{"compound": "Y2N2In", "space_group": "Immm", "method": "ML-DFT (r2SCAN)", "lightness (L*)": 59.6}